Calculated results with some random noise added

Crystal, System, Method, Remark, Result
A-La2O3, N-on-O substitution next to the V_O defect, approximate HSE06, a level of N_O–v_O may be missing, "energy lowering upon pairing, N_O(-1) + v_O(+2) → N_O–v_O(+1) 0.22 eV"
Al2O3, "Si on the Al site paired with a Al vacancy, q = -2, θ-phase", approximate HSE06, -, migration energy (along [0 1 0]) 3.51 eV
4H-SiC, nearest-neighbour pair of a single C interstitial and B on the Si sublattice, approximate HSE06, -, neutral-state association energy 4.82 eV
wurtzite GaN, first-neighbour pair formed by B substituting for Ga and the Ga vacancy, approximate HSE06, B_Ga–v_Ga can rearrange into a lower defect, binding energy with pair and constituents neutral 0.71 eV
bulk 2H-MoS2, single N atom replacing S and the N-on-S substitution on neighbouring sites, approximate HSE06, N_S–N_S(-2) has its parts in two layers, binding energy with the Fermi level at mid-gap -0.11 eV
monoclinic HfO2, Mg-on-Hf substitution paired with the C-on-O substitution at nearest-neighbour distance, approximate HSE06, -, -2/-4 ionization level above the VBM 4.37 eV
wurtzite BeO, empty O lattice site in the first coordination shell of Li on the Be sublattice, approximate HSE06, some electrons of Li_Be–v_O(-4) may be the host's own; Li_Be–v_O(-4) has rearranged away from the named sites; Li_Be–v_O(-4) may not be converged; some electrons of v_O(-4) may be the host's own; v_O(-4) has rearranged away from the named sites; v_O(-4) may not be converged; the host may rearrange around v_O(-4), binding energy (positive if they attract) (Fermi level at the conduction band's bottom) -2.14 eV
HfSiO4, "+4 state of Ti interstitial, zircon-type", approximate r2SCAN, "r2SCAN's barrier changed by +0.55 eV from the smaller supercell to the larger, so it may not be converged in the cell's size", long-range migration barrier (along [0 0 1]) 1.19 eV
β-Ga2O3, Sn at a site normally held by Ga and Fe at a site normally held by Ga on neighbouring sites, approximate HSE06, -, ε(+1/0) − E_V 3.07 eV
bixbyite Y2O3, substitutional Si on the Y site and Si at a site normally held by Y side by side, approximate HSE06, the host may rearrange around Si_Y–Si_Y(-2), energy released by the reaction Si_Y(-1) + Si_Y(-1) → Si_Y–Si_Y(-2) 0.77 eV
"SiGe, ordered as zinc blende (the real alloy is random)", As_Si-P_Si complex, approximate HSE06, As_Si–P_Si(+1) can rearrange into a lower defect; As_Si–P_Si can rearrange into a lower defect; P_Si(+1) can rearrange into a lower defect, binding energy associated with As_Si(+1) + P_Si(+1) + e⁻ → As_Si–P_Si(+1) -0.04 eV
Sc2O3, "Y_Sc with a neighbouring V_Sc in the -3 charge state, bixbyite", approximate r2SCAN, -, migration barrier (along [1 1 -1]) 2.07 eV